Output of a DFT surrogate for materials that may not exist:

Calculations on a neutral barium vacancy in Ba3Al4Se9 (P-1) (under barium-rich conditions) with ML-r2SCAN yield a formation energy of 7.18 eV.

Calculations on PtCoO2(01-12) on top of YScO3(100) with ML-r2SCAN+rVV10 (remark: this method failed a lab check) yield an ideal work of separation (W_sep) of 1.73 J m⁻².

With ML-HSE06, we obtain for a nitrogen atom occupying a sulfur lattice site in ordered MgSe0.5S0.5 (P3m1) (remark: further charges may be stable) an acceptor level (0/-) above Ev of 0.91 eV.

Calculations on the (201) surface of CuV2O6 (C2/m) (from the bulk band edges) with ML-r2SCAN yield an ionization potential (IP) of 7.76 eV.